Estimates, from a fitted model

Table. ML-estimated formation enthalpy [eV/atom].
VCoO<sub>4</sub> | -1.9
Rb2ZrBr6 | -1.9
Li<sub>3</sub>FeBr<sub>6</sub> | -1.4
ZrAg<sub>15</sub>Pt<sub>2</sub>Au<sub>3</sub> | -0.12
rhombohedral RbBrCl<sub>2</sub> (space group #166) | -1.2
Fe<sub>0.96</sub>Ga<sub>0.04</sub>N | -0.21
Ni0.9W0.1 | -0.05
InZnPO | -1.0
orthorhombic GdFeS<sub>3</sub> (space group #62) | -1.4
Cd<sub>0.1</sub>Mg<sub>0.9</sub>O | -2.9
Zr3Mg2Ge3O14 | -3.0
K<sub>2</sub>Ti<sub>2</sub>ZnS<sub>4</sub>O<sub>14</sub> | -2.0
Te<sub>3</sub>Se<sub>4</sub> | -0.03
Cs<sub>0.94</sub>Rb<sub>0.06</sub>NH<sub>2</sub> | -0.32
Sm<sub>2</sub>Eu<sub>2</sub>V<sub>2</sub>O<sub>11</sub> | -3.3
Ba2ZnH6 (space group P-3m1) | -0.48